# Output of a DFT surrogate for possibly hypothetical materials (not calculations)

crystal & space group & case & functional & remark & result \\
\hline
Cu4Pd & I4/m & - & ML-revTPSS & - & ρ 10 g/cm³ \\
Ca2FePtSn4 & Amm2, orthorhombic & - & ML-r²SCAN & - & formation energy with SOC -0.5 eV/atom \\
Hf10In9Mo2Ru3 & Pmmm & - & ML-r²SCAN & - & minimum plasma frequency 1.4 eV \\
FrPuF5 & C2/c, monoclinic & - & ML-r2SCAN shifted to the HSE06 gap & - & long-wavelength Δn 0.05 \\
Lu2GeSe4 & Fd-3m & at 300 K & ML-r2SCAN+rVV10 & - & isochoric volumetric heat capacity 1.5 MJ/(m³ K) \\
LaKS2 & P2_1/c, monoclinic & - & ML-r²SCAN & - & dimensionless Fröhlich hole–phonon coupling constant 4 \\
Sr3Ag4Zn4 & Immm & - & ML-r²SCAN & - & ρ0 × λ 16 ×10⁻¹⁶ Ω m² \\
Rb2PbGeO4 & P-4m2 & Pb vacancy, in the growth that favours it most & ML-r2SCAN with HSE06 band edges & further charges may be stable & formation energy E_f of the defect with charge -1 for a Fermi level at the top of the valence band 4.2 eV \\
BaTi2Te2RuO11 & Ama2, orthorhombic & T = 300 K & ML-r²SCAN & - & heat-carrier mean free path (median) 19 nm \\
Ba9ZrTl2Se3O21 & Pmmn, orthorhombic & - & ML-r²SCAN & - & effective mass of holes in the c direction 5 m_0 \\
SrYAuTeS2 & Cmcm, orthorhombic & - & ML-r2SCAN+rVV10 & - & effective mass of holes in the c direction 1.1 m_0 \\
La4ScIn3 & Pmmm, orthorhombic & - & ML-r²SCAN & - & ħω_p (max) 2.6 eV \\